Machine-learning estimates, not calculations

1. diamond cubic Si (space group Fd-3m), Nᵢ-Pd_Si pair: surrogate DFT-HSE06 binding energy of the complex (Fermi energy at the valence band edge, isolated defects minus complex) 0.87 eV
2. CaF₂ (space group Fm-3m), Mn_Ca-Al_Ca pair: ML-DFT-HSE06 binding energy of the complex ((Al_Ca-Mn_Ca)¹⁻ formed from Al_Ca⁰ + Mn_Ca¹⁻, isolated defects minus complex) 0.99 eV
3. w-AlN, N_Al-Ga_Al pair: estimated DFT-HSE06 (remark: shallow levels aren't counted) (1+/0) CTL above the VBM 2.25 eV
4. Al₂O₃ (space group C2/m), arsenic hopping between interstitial positions, θ-phase, singly positive: estimated DFT-r2SCAN migration barrier 0.5 eV
5. 4H-SiC, defect pair of a vanadium interstitial defect and a carbon antisite on the silicon site: estimated DFT-HSE06 (remark: shallow levels aren't counted) (3+/2+) CTL above the VBM 0.71 eV
6. α-quartz SiO₂, defect pair of a vanadium interstitial defect and oxygen-site fluorine: ML-predicted DFT-HSE06 binding energy of the complex ((F_O-vanadiumᵢ)²⁻ formed from F_O¹⁻ + vanadiumᵢ¹⁻, isolated defects minus complex) 0.29 eV
7. monoclinic ZrO2 (space group P21/c), Zn on Zr's site next to interstitial Zr: ML-estimated DFT-HSE06 binding energy of the complex ((Zn_Zr-Zrᵢ)²⁻ formed from Zn_Zr²⁻ + Zrᵢ⁰, isolated defects minus complex) 1.18 eV
8. rutile TiO2 (space group P42/mnm), As on Ti's site next to Fe on Ti's site: ML-DFT-HSE06 binding energy of the complex ((As_Ti-Fe_Ti)⁰ formed from As_Ti¹⁺ + Fe_Ti¹⁻, isolated defects minus complex) 0.11 eV
9. AlAs (space group F-43m), aluminum-vacancy-assisted migration of aluminum-site zirconium, zinc-blende, doubly negative: ML-DFT-r2SCAN migration barrier 1.98 eV
10. InGaZnO4 (space group P2/m), Fe on Ga's site next to a vacancy of Ga, an ordered alloy: surrogate DFT-HSE06 binding energy of the complex ((Fe_Ga-Va_Ga)¹⁺ formed from Fe_Ga¹⁺ + Va_Ga⁰, isolated defects minus complex) 0.53 eV
11. Ge-I, Mnᵢ-Bi_Ge pair: surrogate DFT-HSE06 (remark: shallow levels aren't counted) (2+/1+) CTL below the CBM 0.4 eV
12. SiGe (space group F-43m), lutetium hopping between interstitial positions, ordered zinc-blende, singly positive: surrogate DFT-r2SCAN migration barrier 1.87 eV
13. BN (space group F-43m), Re on B's site next to S on N's site: ML-DFT-HSE06 binding energy of the complex ((Re_B-S_N)¹⁺ formed from Re_B⁰ + S_N¹⁺, isolated defects minus complex) 0.39 eV
14. bixbyite In₂O₃, Li_In-Al_In pair: estimated DFT-HSE06 binding energy of the complex ((Al_In-Li_In)¹⁻ formed from Al_In⁰ + Li_In¹⁻, isolated defects minus complex) 0.28 eV
15. o-HfO₂ (space group Pca2₁), Te_O-Li_Hf pair: ML-predicted DFT-HSE06 (remark: shallow levels aren't counted) (1+/1-) CTL below the CBM 3.64 eV
16. ZrHfO₄ (space group Pc), copper hopping between interstitial positions, ordered ferroelectric, singly positive: ML-estimated DFT-HSE06 migration barrier 1.24 eV